A fitted model's guesses for real and hypothetical materials.

1. Ti5Li2 in R-3m, (11-20) surface: ML-RPBE ΔE_N (RPBE) -2.99 eV
2. P63/mmc MoS2(0001)/I4/mcm Hf2Ge(211): ML-r²SCAN+rVV10 (remark: this method failed a lab check) work of separation (WoS) 1.16 J/m^2
3. amorphous As10Sb12Si10Se51Te17: ML-r²SCAN+D3 (remark: a learned potential made the glass) estimated electronic gap not counting tail states 1.51 eV
4. P4/mmm CoPt(001) on Fd-3m ZnFe2O4(111): ML-r²SCAN+rVV10 with HSE06 band edges (remark: this method failed a lab check) Schottky barrier Φ_n 0.84 eV
5. P-4m2 CdZnTe2(001) [zincblende (100)]/Fm-3m RbF(100), lattice match 2: ML-r²SCAN+rVV10 (remark: this method failed a lab check) work of separation (WoS) 0.37 J/m^2
6. tetragonal calcium tungsten oxide (100), from the bulk band edges: ML-r2SCAN meta-GGA VBM depth below vacuum 7.94 eV
7. Ba3TiS5 in I4/mcm: ML-r2SCAN meta-GGA shear modulus 25.0 GPa
8. MnAl8Co5Pd26 in P-3m1, V_Co^0 defect, Co-rich: ML-r2SCAN meta-GGA ΔE_f 0.91 eV
9. K5UTe5 in C2/m: ML-r²SCAN+rVV10 CBM effective mass 5.5 m0
10. KAgO2 in Pmmm, O migration by the vacancy mechanism, charge: -2, path: the easiest: ML-r²SCAN on a learned potential's paths migration energy 1.16 eV
11. ordered Mg0.75Cd0.25O in R-3m: ML-r2SCAN meta-GGA (remark: without LO-TO splitting) highest phonon wavenumber at q = 0 (without LO–TO splitting) 611 1/cm
12. SrSnO3/LaAl0.5Y0.5O3 on PrScO3(001): an ML model of a dielectric-dependent hybrid + SOC (remark: this method failed a lab check) valence band discontinuity ΔE_v (positive if higher in SrSnO3) -0.64 eV
13. I41md NbAs(001)/P-31m Li2ZrF6(20-21): ML-r²SCAN+rVV10 with HSE06 band edges (remark: this method failed a lab check) Schottky barrier Φ_n 1.33 eV
14. RbBSe3 in P21/c, N_Se defect: ML-HSE06 hybrid DFT (remark: further charges may be stable) (-/0) defect level above the top of the valence band 0.86 eV
15. Tm2Te2Se in R-3m, temperature: 300: ML-r²SCAN+rVV10 average LTC at 300 K excluding isotope scattering, from r2SCAN Boltzmann transport calculations 4.4 W m-1 K-1
16. Ni(001) on Mg2SiO4(100) (olivine structure): ML-r²SCAN+rVV10 with HSE06 band edges Schottky barrier Φ_n 3.33 eV
17. ordered BaZrTa0.5Nb1.5O8 in C2/m: ML-HSE06 hybrid DFT electronic dielectric constant 4.00
18. HgZn2S3 in Cc, interstitial Zn: ML-HSE06 hybrid DFT (remark: further charges may be stable) (-/0) defect level above the top of the valence band 2.30 eV
19. Pnnm NiSb2(010)/R-3m SnSb2Te4(0001): ML-r²SCAN+rVV10 (remark: this method failed a lab check) work of separation (WoS) 0.37 J/m^2
20. NaTlBeF4 in P21/m: ML-r²SCAN+rVV10 CBM effective mass 0.89 m0
21. Ca4FeCoSi2N3 in R3m: ML-r2SCAN meta-GGA estimated energy band gap 0.00 eV
22. CaYCuTeSe2 in Cmcm, N_Se defect, in the growth that favours it most: ML-r²SCAN+rVV10 with HSE06 band edges (remark: further charges may be stable) defect formation energy at mid-gap 2.06 eV
23. strontium monoaluminate in Cmcm: ML-r2SCAN meta-GGA electronic dielectric constant 3.35
24. MgFeCoGeO4 in Cc, O vacancy hopping, ion charge: -2, path: the easiest: ML-r²SCAN+U on a learned potential's paths migration energy 0.88 eV
25. I4/mmm Rb2HgO2(001) on P-6m2 NbN(10-10): ML-r²SCAN+rVV10 (remark: this method failed a lab check) work of separation (WoS) 0.44 J/m^2
26. hafnium metal in P63/mmc, isolated Te impurity: ML-r2SCAN meta-GGA ΔH_sol (elemental solute reference) -0.29 eV
27. CuAl2Zn3 in P4/mmm: ML-r²SCAN, from the Fermi surface average Drude plasma frequency 8.65 eV
28. YCu2 on Si(001), with segregated B: ML-r²SCAN with HSE06 band edges (remark: this method failed a lab check) Schottky barrier Φ_n 0.26 eV
29. Ni2ZrZn4 in I4/mmm, Zn diffusing interstitially, path: the easiest: ML-r²SCAN on a learned potential's paths migration energy 0.36 eV
30. Tm2Te2S in R-3m: ML-HSE06 hybrid DFT (remark: 4f levels left out) estimated energy band gap 1.28 eV
31. Sr2Sn3O8 in P4/nmm: ML-DD-RSH-CAM with spin-orbit coupling estimated energy band gap 5.36 eV
32. LiHoTeO5 in C2/c: ML-r2SCAN meta-GGA effective hole mass 3.3 m0